{"compound": "monoclinic La6RhIr3", "space_group": "P21/m", "method": "ML-DFT-r2SCAN", "modulus of elasticity in shear [GPa]": 17.3}
{"compound": "melt-quenched amorphous Co43Fe46Zn11", "method": "ML-DFT-r2SCAN", "remark": "a learned potential made the glass", "ΔE_f [eV per atom]": 0.07}
{"compound": "glassy La0.72Ba0.28O1.36", "method": "ML-r2SCAN+rVV10", "remark": "a learned potential made the glass", "tensile modulus [GPa]": 58}
{"compound": "tetragonal Ca3BN3 (110) with a hexagonal AuSn (10-11) overlayer", "method": "ML-r2SCAN+rVV10", "remark": "this method failed a lab check", "ideal work of separation [J m⁻²]": 1.23}